According to ML-r²SCAN, amorphous silicon scandium magnesium oxide (Si0.56Sc0.27Mg0.17O1.695) (remark: a learned potential made the glass) has a form. energy of -3.1 eV per atom.
According to ML-r²SCAN+D3, amorphous Te-Si-Ge (16 at.% Si and 7 at.% Ge, balance Te) (remark: a learned potential made the glass) has a form. energy of 0.1 eV per atom.